ML-r2SCAN predicts that La4Mn3Fe2AsRu2O4 in No. 10 has an energy of formation of -1.6 eV/atom.

ML-r2SCAN predicts that HfZrZn in I4mm has an energy of formation of -0.2 eV/atom.

ML-r2SCAN predicts that CsNb18C9O6 in No. 162 has an energy of formation of -1.2 eV/atom.

ML-r2SCAN predicts that Ce6PdGa2 in P21/c has an energy of formation of -0.4 eV/atom.

ML-LDA predicts that La2MgGa6W15 in No. 164 has an energy of formation of 0.0 eV/atom.

ML-r2SCAN+rVV10 predicts that Lu7Ta3W4O30 in No. 146 has an energy of formation of -3.2 eV/atom.

ML-r2SCAN gives Y4InFe2Co6SiGe5 in P3m1 an energy of formation of -0.4 eV/atom.

ML-r2SCAN gives YSc4Ni8Hg5Ge24Pb in No. 123 an energy of formation of -0.2 eV/atom.

ML-r2SCAN+rVV10 predicts that Rb2SrPbCl6 in No. 14 has an energy of formation of -2.2 eV/atom.

ML-r2SCAN gives La2Ti3O9 in No. 47 an energy of formation of -3.5 eV/atom.

ML-r2SCAN+U gives BeNbCoRh2O8 in No. 2 an energy of formation of -1.9 eV/atom.

ML-r2SCAN+rVV10 predicts that C26H26Br2N4O2 in No. 2 has an energy of formation of -0.1 eV/atom.

ML-r2SCAN predicts that ScHfTe2 in No. 166 has an energy of formation of -0.9 eV/atom.

ML-r2SCAN+rVV10 gives Ag9Se8 in No. 160 an energy of formation of 0.0 eV/atom.

ML-r2SCAN gives Sc2AlSi3 in No. 69 an energy of formation of -0.5 eV/atom.

ML-r2SCAN predicts that YMgIn3PtN6 in P3 has an energy of formation of -0.4 eV/atom.